Estimates, from a fitted model

Columns: ML-estimated energy of formation [eV/atom]; ML-estimated melting point [kelvin]; ML-estimated Debye temperature [K]
Cl3Nd2RbTe2: -2.13, 1200, 186
ZnGa4Se7: -0.80, 1400, 250
KFe(MoO4)2: -1.98, 1200, 292
KTcO2S2: -1.24, 760, 213
La2BiSb2 (I4/mmm, #139): -1.10, 1600, 190
Ta5Se2: -0.45, 2200, 249
Si2H5: 0.08, 200, 269
LaZnO3: -2.74, 1800, 400
scandium dioxide: -3.31, 2200, 685
MnTeO4: -1.54, 1400, 431
KIF2: -1.95, 570, 170
Te13N2: 0.17, 570, 139
scandium(III) hydride (P-3c1, #165): -0.52, 1200, 700
ordered Mg0.25Hg0.75Br2: -0.86, 560, 113
PbOsO3: -1.14, 1500, 302
CaIn3: -0.41, 980, 199